Surrogate-model predictions for real and hypothetical materials (not calculations)

Calculations on Sr2Ca2Sn3Pt3O16 (P1) with ML-DFT-HSE06 yield a predicted VBM–CBM gap of 2.59 eV.
With ML-DFT-HSE06, we obtain for KBi4ReO10 (P-1) a predicted VBM–CBM gap of 2.68 eV.
Calculations on SbPSe (Pca21) with ML-DFT-HSE06 yield a predicted VBM–CBM gap of 1.14 eV.
With ML-DFT-HSE06, we obtain for triclinic Rb2Sc2Al4Fe2Cl11F11 (P-1, triclinic) a predicted VBM–CBM gap of 3.66 eV.
Calculations on orthorhombic Ca2MnTe3 (Cmcm, orthorhombic) with ML-DFT-HSE06 yield a predicted VBM–CBM gap of 2.22 eV.
Calculations on pyrochlore samarium dititanate with an ML model of an optimally tuned hybrid (remark: 4f levels left out) yield a predicted VBM–CBM gap of 4.92 eV.
With ML-DFT-HSE06, we obtain for ZnGaSnAs3 (C2221) a predicted VBM–CBM gap of 0.91 eV.
With ML-DFT-HSE06, we obtain for triclinic NaMg2(HPO4)(PO4) (P-1, triclinic) a predicted VBM–CBM gap of 7.27 eV.
With ML-DFT-HSE06, we obtain for HfMnRuSi (F-43m) a predicted VBM–CBM gap of 0.11 eV.
Calculations on monoclinic Sc3Ta2SbO12 (Cc, monoclinic) with ML-DFT-HSE06 yield a predicted VBM–CBM gap of 4.85 eV.
Calculations on orthorhombic Ba2La2Cu2GeS7 (Pnma, orthorhombic) with ML-DFT-HSE06 yield a predicted VBM–CBM gap of 1.97 eV.
Calculations on K2SiS3 (C2/m) with ML-evGW0 yield a predicted VBM–CBM gap of 5.46 eV.